According to ML-r2SCAN+rVV10 with HSE06 band edges, a P-for-S substitution in SiS2 [P2_1/c, monoclinic] (remark: further charges may be stable) has an E(0/1-) - E_VBM of 2.22 eV.
At the ML-r2SCAN level, Mg3Ti3W4N10 (01-15) [R3m, rhombohedral] shows a surface formation energy of 2.33 J m-2.
According to ML-r2SCAN+U, Zn2SiO4 [I-42m, tetragonal] has an estimated electronic band gap of 3.43 eV.
According to ML-r2SCAN, CdInPS [R3m, rhombohedral] has an estimated electronic band gap of 1.18 eV.
At the ML-r2SCAN level, BiNaO2 [R3, rhombohedral] shows an average lattice thermal conductivity κ_L at room temperature without isotope scattering (Boltzmann transport equation, r2SCAN) of 1.67 W/(m K).
At the ML-r2SCAN level, the (112) surface of Y3Ni2Ca9 [Immm] shows a surface formation energy of 0.61 J m-2.
At the ML-HSE06 level, As2Se2S (201) [C2/m, monoclinic] (from the bulk band edges) shows an ionisation energy of 5.48 eV.
At the ML-r2SCAN+U level, YCu6O8I [Fm-3m, cubic] shows a modulus of rigidity (G) of 58 GPa.
According to ML-r2SCAN, CsLi17Ta18N36 [I4/mmm, tetragonal] has a compression modulus of 143 GPa.
According to ML-r2SCAN, NiIr9Pt2Rh6 [C2/m] has a plasma energy of 5.32 eV.
At the ML-HSE06 level, C24H27NO6 [P1, triclinic] shows an estimated electronic band gap of 4.04 eV.
At the ML-r2SCAN level, BaNi4Pt [P-6m2, hexagonal] shows an estimated electronic band gap of 0.00 eV.
At the ML-r2SCAN+rVV10 level, Cs2PdHf2S4 [Fmmm, orthorhombic] shows a m_h of 0.65 m0.
According to ML-r2SCAN+rVV10, Li3ZnCd4Ir3S11 [I4/mmm, tetragonal] (at 300 K) has a lattice contribution to thermal conductivity in the isotopically pure limit of 3.5 W/(m K).
According to ML-r2SCAN+rVV10, KBa2AlS4 [P2_1/m, monoclinic] (remark: without LO-TO splitting) has a highest phonon wavenumber at q = 0 (without LO–TO splitting) of 468 cm^-1.
According to ML-r2SCAN+rVV10, KLiCaPAu2S6 (010) [P2_1, monoclinic] has an ionisation energy of 5.28 eV.
According to ML-r2SCAN+rVV10, Pt(111) on Al-ended Ti2AlC(0001) (211 MAX structure) (remark: this method failed a lab check) has a reversible work per unit area to separate the interface into two free surfaces of 4.85 J m-2.
According to ML-r2SCAN with HSE06 band edges, the TiCu2Al/AlGaSb2(110) interface (remark: this method failed a lab check) has an n-type Schottky barrier of 0.28 eV.
According to ML-r2SCAN+rVV10, Ni2Bi2S5 [P-3m1, trigonal] has an effective mass of electrons of 0.97 m0.
According to ML-r2SCAN+rVV10 with HSE06 band edges, P63/mmc InSe(0001) on P31c Ge3N4(10-10) has a valence band offset ΔE_v (positive if lower in the substrate) of 0.08 eV.
At the ML-r2SCAN on a learned potential's paths level, O migration by the vacancy mechanism in LuNbO4 [P2/c] (charge: -2, path: the easiest) shows an E_m of 0.84 eV.
According to ML-r2SCAN, LaY3O6 [Ia-3, cubic] has a mean linear CTE at room temperature of 7.1 10⁻⁶/K.
According to ML-r2SCAN+rVV10 with HSE06 band edges, BaSiF6(10-10) (R-3m) with a TaC(100) (Fm-3m) overlayer (remark: this method failed a lab check) has an n-type Schottky barrier of 2.90 eV.
At the ML-r2SCAN level, Rb3OsO2(CN)4 [P-1, triclinic] shows a compression modulus of 17.6 GPa.